These calculated values have been blurred a little, so none is exact

According to approximate HSE06, F on O's site next to La on Hf's site in HfO2 (Pca21) has a (0/2−) transition level below the conduction band of 0.29 eV.

At the approximate HSE06 level, a pair made of a vacant silicon site and a hafnium atom occupying a silicon lattice site (VSi–HfSi) in β-silicon nitride (P6_3/m, No. 176) (remark: Hf_Si–v_Si(0) can rearrange into a lower defect; the host may rearrange around Hf_Si–v_Si(0); the host may rearrange around Hf_Si–v_Si(-1); Hf_Si–v_Si can rearrange into a lower defect) shows a (0/−) acceptor level below the conduction band of 4.46 eV.